Estimates for ideal, clean interfaces

crystal & theory & remark & result \\
\hline
CdZnTe2 (001) [zincblende (100)]/GaSb (110) stack & ML-predicted r²SCAN+rVV10 & - & work of interfacial separation 0.33 J m⁻² \\
Ag (111)/Y-terminated YB2 (0001) interface & ML-predicted r²SCAN+rVV10 & this method has passed no lab check, and failed one on pairs that react & work of separation (WoS) 2.35 J m⁻² \\
P4/mmm TiAlN2(001) [rock salt (100)] on R-3m TlBiS2(0001) & ML-predicted r²SCAN+rVV10 & this method failed a lab check: work of separation & work of interfacial separation 0.56 J m⁻² \\
Pm (0001)/HfB2 (10-11) stack & ML-predicted r²SCAN+rVV10 & - & work of interfacial separation 2.99 J m⁻² \\
Ti (0001)/HfTe5 (010) stack & ML-predicted r²SCAN+rVV10 & - & work of interfacial separation 2.1 J m⁻² \\
Cmcm VB(010) on P21/m HfS3(001) & ML-predicted r²SCAN+rVV10 & this method failed a lab check: work of separation & work of interfacial separation 2.53 J m⁻² \\
V8N (100)/LiAlGe (110) stack & ML-predicted r²SCAN+rVV10 & this method failed a lab check: work of separation & work of interfacial separation 3.37 J m⁻² \\
Mg2NF (001)/cubic CsPbBr3 (100) stack & ML-predicted r²SCAN+rVV10 & - & work of interfacial separation 0.69 J m⁻² \\
PtS2 (0001)/KTbS2 (10-11) stack & ML-predicted r²SCAN+rVV10 & - & work of interfacial separation 0.24 J m⁻² \\
CuS (0001)/YGa2 (0001) stack & ML-predicted r²SCAN+rVV10 & - & work of interfacial separation 4.32 J m⁻² \\
TiAl3 (112)/NdMg2 (111) stack & ML-predicted r²SCAN+rVV10 & - & work of interfacial separation 2.21 J m⁻² \\
Pmmn Cu3Al(001) on P42/mnm MoO2(100) & ML-predicted r²SCAN+rVV10 & - & work of interfacial separation 1.39 J m⁻² \\